According to ML-DFT-r2SCAN, the (011) surface of RaCo2O3 (space group Immm) has an ionization energy of 2.0 eV.
At the ML-DFT-r2SCAN level, the (010) face of yttrium erbium molybdenum oxide YErMo₃O₁₂ (space group C2/c) (remark: 4f levels left out) shows an ionization energy of 8.4 eV.
At the ML-r²SCAN+rVV10 level, the (100) surface of InSe (space group I4/m) shows an ionization energy of 5.7 eV.
At the ML-DFT-r2SCAN level, the (103) face of AsNbO₄ (space group Pnna) shows an ionization energy of 7.2 eV.
At the ML-r²SCAN+U level, the (101̄) face of sodium lithium vanadium oxide NaLiV₂O₆ (space group C2/c) shows an ionization energy of 7.9 eV.
At the ML-DFT-r2SCAN level, the (0001) face of yttrium niobium selenide YNb₃Se₆ (space group P6₃22) shows an ionization energy of 2.2 eV.
According to ML-DFT-r2SCAN, the (10-10) surface of BeLu2CO2 (space group P63mc) has an ionization energy of 3.5 eV.
According to ML-r²SCAN+rVV10, the (010) face of F₄Fr₂OSe (space group Cmcm) has an ionization energy of 5.9 eV.
According to ML-r²SCAN+rVV10, the (001) face of tin oxide SnO₂ (space group Pnma) has an ionization energy of 7.9 eV.
At the ML-r²SCAN+U+rVV10 level, the (11̄0) face of bismuth iron oxide Bi₆Fe₄O₁₅ (space group P1) shows an ionization energy of 5.2 eV.
According to ML-DFT-PBEsol, the (111) face of manganese gallium sulfide MnGa₂S₄ (space group Fd3̄m) has an ionization energy of 5.5 eV.
At the ML-r²SCAN+rVV10 level, the (001) face of Br₂S₂V (space group C2/m) shows an ionization energy of 6.0 eV.
At the ML-DFT-r2SCAN level, the (331) face of Ba₂ClLiO₆ (space group Fm3̄m) shows an ionization energy of 4.7 eV.
According to ML-r²SCAN+rVV10, the (100) face of BCSY (space group Cmce) has an ionization energy of 5.7 eV.
According to ML-DFT-r2SCAN, the (001) face of bismuth iridium tantalum oxide BiIrTa₂O₈ (space group P4̄2₁m) has an ionization energy of 4.2 eV.
At the ML-DFT-r2SCAN level, the (101̄0) face of neodymium beryllium bismuth oxide Nd₄Be₃Bi₂O₁₂ (space group P6̄) (remark: 4f levels left out) shows an ionization energy of 5.1 eV.